Ba4AgAuO6 (space group Cmcm) was studied in ML-r²SCAN, where its gap to the next-higher conduction band equals 0.06 eV.